Estimated by a model fitted to DFT

The +2 state of Si on interstitial sites in monoclinic HfO2 was studied in ML-estimated r2SCAN, where its migration barrier equals 2.74 eV.